Surrogate-model predictions

| Crystal | Theory | Remark | Result |
|---|---|---|---|
| P6₃/mmc GaS(0001) with a P4₂/mnm SnO₂(100) overlayer | ML-r2SCAN+rVV10 | - | ideal work of separation (W_sep) 0.3 J/m² |
| Fm3̄m NaCl(110) with a P6₃/mmc Ti(101̄0) overlayer | ML-r2SCAN+rVV10 | this method failed a lab check: work of separation | ideal work of separation (W_sep) 0.7 J/m² |
| Im3̄m Cr(100) with a Pm3̄m Pd₃Sn(111) overlayer | ML-r2SCAN+rVV10 | - | ideal work of separation (W_sep) 3.1 J/m² |
| P6/mmm LaGa₂(0001) with a Fm3̄m Al(100) overlayer | ML-r2SCAN+rVV10 | - | ideal work of separation (W_sep) 2.2 J/m² |
| interface between Al(001) and CaWO₄(001) (scheelite type) | ML-r2SCAN+rVV10 | this method failed a lab check: a work of adhesion's change between two substrates | separation work 0.6 J/m² |
| Pnma GaO₂H(100) with an I4/mmm TiAl₃(101) overlayer | ML-r2SCAN+rVV10 | this method failed a lab check: work of separation | ideal work of separation (W_sep) 1.7 J/m² |
| F4̄3m GaP(110) with a P4₂/mnm SnO₂(100) overlayer | ML-r2SCAN+rVV10 | - | ideal work of separation (W_sep) 1.3 J/m² |
| R3̄c RhF₃(101̄4) with a Fm3̄m Rb₂SnCl₆(110) overlayer | ML-r2SCAN+rVV10 | - | ideal work of separation (W_sep) 1.2 J/m² |
| Fm3̄m Ir(110) with a P6₃/mmc Nb₂AlC(0001) overlayer | ML-r2SCAN+rVV10 | - | ideal work of separation (W_sep) 6.6 J/m² |
| Pnma SrZrO₃(010) with a P2₁/c As₂Se₃(010) overlayer | ML-r2SCAN+rVV10 | - | ideal work of separation (W_sep) 0.5 J/m² |
| Pm-3m VRh3(110) on P63/mmc Sr(10-10) | ML-r2SCAN+rVV10 | - | ideal work of separation (W_sep) 2.9 J/m² |
| Fm3̄m HfB₁₂(111) with a Pm3̄m YAg(110) overlayer | ML-r2SCAN+rVV10 | - | ideal work of separation (W_sep) 3.9 J/m² |
| P6̄2m Pt₂Ge(101̄0) with a P3̄m1 Sc₂C(101̄0) overlayer | ML-r2SCAN+rVV10 | - | ideal work of separation (W_sep) 3.7 J/m² |
| Cmcm LaRh(010) on R-3m NaInSe2(10-14) | ML-r2SCAN+rVV10 | this method failed a lab check: work of separation | ideal work of separation (W_sep) 1.3 J/m² |
| F4̄3m NbFeSb(110) with a P6₃/mmc Er(0001) overlayer | ML-r2SCAN+rVV10 | this method failed a lab check: work of separation | ideal work of separation (W_sep) 3.1 J/m² |
| Fm3̄m VH₂(111) with a Fd3̄m PrPt₂(110) overlayer | ML-r2SCAN+rVV10 | - | ideal work of separation (W_sep) 2.4 J/m² |
| P4̄m2 InGaP₂(100) [zincblende (110)] with a Pnma LaFeO₃(100) overlayer | ML-r2SCAN+rVV10 | - | ideal work of separation (W_sep) 1.5 J/m² |
| Fddd BaAu₂P₄(001) with a Fd3̄m Si(110) overlayer | ML-r2SCAN+rVV10 | - | ideal work of separation (W_sep) 1.8 J/m² |
| C2/m SrBi₂O₄(100) with an I4/m Nb₅Te₄(100) overlayer | ML-r2SCAN+rVV10 | this method failed a lab check: work of separation | ideal work of separation (W_sep) 0.2 J/m² |
| P4/nmm ThOSe(001) on I4/mmm K2MgH4(001) | ML-r2SCAN+rVV10 | - | ideal work of separation (W_sep) 0.3 J/m² |
| Pm3̄m LaSn₃(111) with an Im3̄m Ta(110) overlayer | ML-r2SCAN+rVV10 | - | ideal work of separation (W_sep) 2.8 J/m² |
| C2/m AlNbO₄(001) with a Fd3̄m TiW(110) [bcc (110)] overlayer | ML-r2SCAN+rVV10 | this method failed a lab check: work of separation | ideal work of separation (W_sep) 1.7 J/m² |
| interface between Ga(010) and B-terminated ScB₂(112̄1) (aluminium diboride type) | ML-r2SCAN+rVV10 | this method has passed no lab check, and failed one on pairs that react | separation work 2.5 J/m² |
| I4/mcm Ta₂B(211) with a R32 Ni₃Se₂(101̄1) overlayer | ML-r2SCAN+rVV10 | - | ideal work of separation (W_sep) 3.1 J/m² |